{"compound": "Fe10H14N2O2S", "space_group": "P-1, No. 2", "method": "ML-r2SCAN+rVV10", "hole mass [m_0]": 17.1}
{"compound": "Lu2MoO6", "space_group": "C2/c", "method": "ML-r2SCAN", "hole mass [m_0]": 2.34}
{"compound": "C21H12 (sumanene)", "space_group": "R3c, No. 161", "method": "ML-r2SCAN+rVV10", "hole mass [m_0]": 5.9}
{"compound": "Cs6Al2Ga2Te9", "space_group": "P2_1/c, No. 14", "method": "ML-r2SCAN+rVV10", "hole mass [m_0]": 3.3}
{"compound": "K3Si2O10", "space_group": "P-4, No. 81", "method": "ML-r2SCAN", "hole mass [m_0]": 19.4}
{"compound": "Sr2CoTaO6", "space_group": "C2/m", "method": "ML-r2SCAN+U", "hole mass [m_0]": 3.5}
{"compound": "Cu4ZrSe4", "space_group": "P-43m, No. 215", "method": "ML-r2SCAN", "hole mass [m_0]": 1.25}
{"compound": "Cs2Tl4In15SbP18", "space_group": "C2/c", "method": "ML-r2SCAN+rVV10", "hole mass [m_0]": 0.92}
{"compound": "GaAlF6", "space_group": "Fm-3m, No. 225", "method": "ML-r2SCAN", "hole mass [m_0]": 3.19}
{"compound": "RaGeO3", "space_group": "R-3m, No. 166", "method": "ML-r2SCAN", "hole mass [m_0]": 2.48}
{"compound": "InCu2I3", "space_group": "P-1, No. 2", "method": "ML-r2SCAN+rVV10", "hole mass [m_0]": 1.52}
{"compound": "CsRbZnSe2", "space_group": "Imm2, No. 44", "method": "ML-r2SCAN+rVV10", "hole mass [m_0]": 1.38}
{"compound": "Ba2MgB2Se6", "space_group": "R-3m", "method": "ML-r2SCAN", "hole mass [m_0]": 0.64}
{"compound": "NaSiBO4", "space_group": "I-4", "method": "ML-r2SCAN+rVV10", "hole mass [m_0]": 5.4}
{"compound": "CsAgPS3", "space_group": "C2/m", "method": "ML-r2SCAN+rVV10", "hole mass [m_0]": 1.41}
{"compound": "Ba3Te2O9", "space_group": "P-1, No. 2", "method": "ML-r2SCAN+rVV10", "hole mass [m_0]": 5.1}